Read every value below as a machine-learned estimate of what the stated method would give, not as a calculation or measurement. Some random noise has been added.

We consider the zirconium (hcp)/germanium(111) heterointerface hosting Al occupying one Ge site (remark: an idealized interface), for which the surrogate r2SCAN meta-GGA segregation energy (negative when the best interface site is more stable than a site inside the semiconductor) is -0.7 eV.
In the case of the cadmium-zirconium pair (Cd_Ge–Zr_i) in zinc-blende SiGe (F-43m, No. 216, ordered alloy phase), the pair binding energy for neutral pair from neutral constituents (positive means attraction) from surrogate HSE06 hybrid DFT is 1.92 eV.
The surrogate HSE06 hybrid DFT functional places the pairing energy (positive means attraction) for neutral pair from neutral constituents for a defect pair of interstitial tantalum and a tin-on-hafnium substitution in m-HfO<sub>2</sub> at about 1.79 eV.
For the segregation energy per atom (most stable interface position minus a position inside the semiconductor) for an interstitial Nb atom at the junction of lead (fcc) and silicon(111) (remark: an idealized interface), the surrogate r2SCAN meta-GGA value is -0.9 eV.
Q: What is the surrogate HSE06 hybrid DFT interstitial binding energy (relative to the existing neutral cluster and a distant neutral interstitial, positive if bound) for the defect in silicon (Si) made by adding an interstitial vanadium atom to a monovacancy with three P substituted in its first shell? A: 2.50 eV.
Turning to an interface holding B at an areal density of 4.9 nm^-2 between cobalt(0001) and TaN-ended ditantalum nitride (-12-11) (remark: not checked against measurements), the surrogate r2SCAN meta-GGA relaxed work of adhesion amounts to 4.81 J/m².
Modelling the nearest-neighbour configuration of a single C adatom and one C atom adsorbed on the sheet in single-layer tungsten disulfide with surrogate HSE06 hybrid DFT, one finds that the defect binding energy (pair and separate parts all uncharged, positive means bound) is about 0.45 eV.
Surrogate HSE06 hybrid DFT | diamond cubic Si (Fd3̄m) containing an extra C atom between lattice sites attached to a vacant site bordered by three P in substitutional positions (remark: all defects neutral) | interstitial-to-cluster binding energy | about 2.1 eV
Surrogate HSE06 hybrid DFT predicts the binding energy (positive if they attract) (between neutral defects) for the (Cu_i + Be_Si) complex in zinc blende SiGe (ordered arrangement of the alloy atoms) to be 2.1 eV.
The value we adopt for the surrogate r²SCAN+rVV10 relaxed interfacial work of separation of rhenium(0001) bonded to TaN-ended ε-TaN-structured tantalum nitride (11-21) with N impurities at 3.8e14 cm⁻² in between (remark: this method has passed no lab check, and failed one on pairs that react) is 3.6 J/m².
Evaluating the pair binding energy (neutral defects, positive means attraction) for a manganese–cobalt defect pair (Mn_Ti–Co_Ti) in anatase (titanium dioxide) with surrogate HSE06 hybrid DFT gives 0.6 eV.
Evaluating the interstitial trapping energy for a vacancy whose nearest neighbours include two S in diamond cubic Si (Fd-3m) with one Pt atom in an interstitial position attached (remark: all defects neutral) with surrogate HSE06 hybrid DFT gives 2.78 eV.
In surrogate r²SCAN+rVV10, the work of adhesion (energy per area to part the interface into relaxed surfaces, leaving the impurity where the energy is lower) associated with an overlayer of rhodium(111) on Hf-ended strontium hafnate (101) with P impurities at 3.8e14 cm⁻² at the buried interface (remark: this method failed a lab check: a work of adhesion's change between two substrates) is about 1.1 J/m².
The entry for the vacancy-dopant cluster Be3InV in Ge records the surrogate HSE06 hybrid DFT total binding energy (energy released on assembling the neutral cluster from isolated neutral defects) as about 2.41 eV.
